{"formula": "Sc3BiO3(1 0 -2)", "sg": "#12", "case": "from the bulk band edges", "xc": "ML-HSE06 hybrid DFT", "ionization potential [eV]": 3.29}
{"formula": "IrSiS(0 0 1)", "sg": "#14", "case": "from the bulk band edges", "xc": "ML-r2SCAN meta-GGA", "ionization potential [eV]": 5.74}
{"formula": "C12H10Cl2HgN4O2(0 1 0)", "sg": "#13", "case": "from the bulk band edges", "xc": "ML-HSE06 hybrid DFT", "ionization potential [eV]": 6.86}
{"formula": "Li4Ca(BO3)2(1 0 0)", "sg": "#58", "case": "from the bulk band edges", "xc": "ML-r2SCAN meta-GGA", "ionization potential [eV]": 5.79}
{"formula": "CsGdSb2As2Se10(0 1 0)", "sg": "#7", "case": "from the bulk band edges", "xc": "ML-HSE06 hybrid DFT", "ionization potential [eV]": 5.65}
{"formula": "TaAl3InBi3O13(1 0 0)", "sg": "#2", "case": "from the bulk band edges", "xc": "ML-HSE06 hybrid DFT", "ionization potential [eV]": 6.66}
{"formula": "PbNi(SeO4)2(1 1 2)", "sg": "#119", "case": "from the bulk band edges", "xc": "ML-r²SCAN+U", "ionization potential [eV]": 7.55}
{"formula": "SrAg2SnS4(1 -2 0)", "sg": "#147", "case": "from the bulk band edges", "xc": "ML-r2SCAN meta-GGA", "ionization potential [eV]": 5.44}
{"formula": "Ge4O7(0 1 0)", "sg": "#14", "case": "from the bulk band edges", "xc": "ML-HSE06 hybrid DFT", "ionization potential [eV]": 7.10}
{"formula": "MgSeO4(1 1 2)", "sg": "#119", "case": "from the bulk band edges", "xc": "ML-HSE06 hybrid DFT", "ionization potential [eV]": 9.83}
{"formula": "Ba2LaNbO6(1 0 1)", "sg": "#12", "case": "from the bulk band edges", "xc": "ML-r2SCAN meta-GGA", "ionization potential [eV]": 5.34}
{"formula": "TiW2O8(1 0 -1)", "sg": "#15", "case": "from the bulk band edges", "xc": "ML-r2SCAN meta-GGA", "ionization potential [eV]": 9.03}
{"formula": "SnSi15S32", "sg": "I-4", "case": "(100) surface, from the bulk band edges", "xc": "ML-HSE06 hybrid DFT", "ionization potential [eV]": 7.16}
{"formula": "InN(1 0 0)", "sg": "#225", "case": "from the bulk band edges", "xc": "ML-r2SCAN meta-GGA", "ionization potential [eV]": 4.60}
{"formula": "HfGe2Se6", "sg": "C2/c", "case": "(110) surface, from the bulk band edges", "xc": "ML-r2SCAN meta-GGA", "ionization potential [eV]": 5.79}
{"formula": "Ba2CdWO6(1 0 2)", "sg": "#4", "case": "from the bulk band edges", "xc": "ML-r2SCAN meta-GGA", "ionization potential [eV]": 5.72}